ML estimates for materials that may not exist

Calculations on SmCuO2 (P3m1, #156) with ML-r2SCAN meta-GGA yield a m_h* of 2.9 m_e. With ML-r2SCAN+U, we obtain for K2MnGe3W3O16 (Cc, #9) a m_h* of 13 m_e. With ML-r2SCAN meta-GGA, we obtain for Cs2TeO2F4 (C2/m, #12) a m_h* of 8 m_e. Calculations on Ba4Te3Se (Pmmm, #47) with ML-r2SCAN+rVV10 yield a m_h* of 0.7 m_e. With ML-r2SCAN+U, we obtain for Fr2KTiCr3F15 (P-1, #2) a m_h* of 25 m_e. With ML-r2SCAN+rVV10, we obtain for AuCrS4 (P2/m, #10) a m_h* of 0.7 m_e. Calculations on Be2Hg3Cl4F6 (Cmc21, #36) with ML-r2SCAN+rVV10 yield a m_h* of 4 m_e. With ML-r2SCAN+rVV10, we obtain for Na2GeAs2S8 (Cm, #8) a m_h* of 2.2 m_e. With ML-r2SCAN meta-GGA, we obtain for Lu2Mg3Al2Ni3O12 (Pccn, #56) a m_h* of 2.8 m_e. With ML-r2SCAN meta-GGA, we obtain for Ca3NBr3 (P21/m, #11) a m_h* of 10 m_e. With ML-r2SCAN meta-GGA, we obtain for La2GeTaN5 (Cmc21, #36) a m_h* of 1.2 m_e. Calculations on C16H18BrN3O2 (P-1) with ML-r2SCAN+rVV10 yield a m_h* of 10 m_e. With ML-r2SCAN+rVV10, we obtain for SrCeS3 (P4/m, #83) a m_h* of 1.7 m_e. Calculations on W3TiO6 (P1, #1) with ML-r2SCAN+U yield a m_h* of 4 m_e. Calculations on NaScTiO4 (Pnma, #62) with ML-r2SCAN+rVV10 yield a m_h* of 2.7 m_e. Calculations on Cs2Ba2O3 (P21/c, #14) with ML-r2SCAN meta-GGA yield a m_h* of 4 m_e. Calculations on Li2TlAlSe4 (I-4, #82) with ML-r2SCAN+rVV10 yield a m_h* of 1.1 m_e. Calculations on Ga4SbAsP2 (Pmn21) with ML-HSE06 with spin-orbit coupling where it matters, averaged at 300 K, over all directions yield an average hole effective mass (HSE06) of 0.3 m_e. With ML-r2SCAN meta-GGA, we obtain for CsRb2Ni3Mo3O18 (I-42m) a m_h* of 9 m_e. Calculations on KNaCeF6 (P-3) with ML-r2SCAN meta-GGA yield a m_h* of 16 m_e. With ML-r2SCAN+rVV10, we obtain for K2SrThSe4 (P2/m) a m_h* of 1.3 m_e. With ML-r2SCAN+rVV10, we obtain for K2Sr3Ge2S8 (Pna21, #33) a m_h* of 4 m_e. With ML-r2SCAN meta-GGA, we obtain for GdLu2AgMo3O14 (I-4, #82) a m_h* of 9 m_e. With an ML model of a calculation of effective masses (r2SCAN on HSE06+D3's structure, without spin-orbit coupling), we obtain for MgIBr (R-3m, #166) an avg. m_h* of 1.4 m_e.